Estimates for ideal, clean interfaces

Calculations on a fcc Co (100)/DyH2 (111) junction with ML-estimated r2SCAN+rVV10 yield a work of separation of 2.42 J m⁻². Calculations on Pm-3m PrB6(111) on P-421c Pd4S(100) with ML-estimated r2SCAN+rVV10 yield a work of separation of 3.12 J m⁻². With ML-estimated r2SCAN+rVV10, we obtain for a Sn (101)/cubic ZnS (111)B junction (remark: this method failed a lab check: work of separation) a work of separation of 0.84 J m⁻². Calculations on a Mg (0001)/NdTe (100) junction with ML-estimated r2SCAN+rVV10 yield a work of separation of 0.82 J m⁻². With ML-estimated r2SCAN+rVV10, we obtain for P63/mmc Ti2AlC(0001) on Pnma Pd3B(001) a work of separation of 4.39 J m⁻². Calculations on a VH2 (110)/AlAsO4 (01-12) junction with ML-estimated r2SCAN+rVV10 (remark: this method failed a lab check: work of separation) yield a work of separation of 2.07 J m⁻². Calculations on a WC (10-11)/Co2MnSi (110) junction with ML-estimated r2SCAN+rVV10 yield a work of separation of 4.1 J m⁻². With ML-estimated r2SCAN+rVV10, we obtain for an YTaO4 (001)/As2Te3 (001) junction a work of separation of 0.41 J m⁻². With ML-estimated r2SCAN+rVV10, we obtain for I4/m Ti5Te4(100) on F-43m CuCl(110) (remark: this method failed a lab check: work of separation) a work of separation of 0.54 J m⁻². Calculations on a CoSn (0001)/CuInTe2 (001) junction with ML-estimated r2SCAN+rVV10 (remark: this method failed a lab check: work of separation) yield a work of separation of 1.93 J m⁻². With ML-estimated r2SCAN+rVV10, we obtain for Ce(111) on Zr-ended SrZrO3(010) (orthorhombic perovskite structure) (remark: this method failed a lab check: a work of adhesion's change between two substrates) a work of separation of 1.67 J m⁻². Calculations on a NaInSe2 (10-14)/SrSnO3 (010) junction with ML-estimated r2SCAN+rVV10 yield a work of separation of 1.3 J m⁻².